This document contains no calculations or measurements, only machine-learned estimates of what each named method would give. Some random noise has been added.

For gallium substituting for Si at the boundary between Si(111) and a film of PdCu3 (remark: an idealized interface), the interfacial segregation energy (energy at the preferred interface site, taking the semiconductor interior as zero) expected from ML-estimated r2SCAN is about -0.89 eV.
With ML-estimated r2SCAN, the segregation energy (final minus initial energy as the dopant leaves the semiconductor interior for the best interface site) for carbon on the Si sublattice located at the SiGe(001)/ScGe boundary (remark: an idealized interface) is -0.1 eV.
The value we adopt for the ML-estimated r2SCAN work of separation of Mo(110) bonded to ScPO4(100) (zircon structure) with 11.8 atoms/nm² of carbon in between (remark: not checked against measurements) is 0.3 J m-2.
In this work, the binding energy (positive if they attract) (between neutral defects) for a defect pair of substitutional Ru and S in an interstitial position (Ru_{Ge}–S_{i}) in diamond-cubic Ge at the ML-estimated HSE06 level is 1.18 eV.
[ML-estimated HSE06] The binding energy (> 0 is attractive) for neutral pair from neutral constituents for the chlorine-iron pair (Clᵢ–Feᵢ) in rutile titanium dioxide is 2.78 eV.
The ML-estimated HSE06 complex binding energy (neutral pair from neutral constituents, isolated defects minus complex) for a defect pair of substitutional nickel on the tungsten site and substitutional niobium on the tungsten site (Ni_W–Nb_W) in 2H-tungsten diselenide is 0.36 eV.
The ML-estimated r2SCAN value of the relaxed work of adhesion for a layer of NiAl(110) on a substrate of Y-terminated YB2(11-21) (aluminium diboride structure) with 2.8 atoms of chlorine per square nanometre sandwiched between them (remark: not checked against measurements) is about 0.6 J m-2.
As for a single oxygen interstitial added to a monovacancy with two P substituted in its first shell in diamond cubic Si (Fd-3m), the interstitial trapping energy (energy before capture minus energy after, neutral charge states throughout) with ML-estimated HSE06 comes out at 2.5 eV.
Modelling the vanadium interstitial adjacent to a vacant P site in InP with ML-estimated HSE06, one finds that the binding energy (positive if they attract) (between neutral defects) is about 2.1 eV.
Within ML-estimated HSE06, the binding energy E_b (positive = bound) for neutral pair from neutral constituents for the F(Si)-Hfᵢ complex in zinc-blende SiGe (compositionally ordered alloy) comes to 2.7 eV.
Evaluating the association energy for neutral pair from neutral constituents (> 0 is attractive) for Na on Ge's site next to interstitial Ru in diamond-cubic Ge (Fd-3m) with ML-estimated HSE06 gives 2.8 eV.
